ML-DFT-r2SCAN gives CaLa₂Au₂ (P4/mbm) a formation energy from the elements of -0.7 eV/atom. ML-r2SCAN+rVV10 gives Gd₂SnSe₅ (Pbam) a formation energy from the elements of -1.5 eV/atom.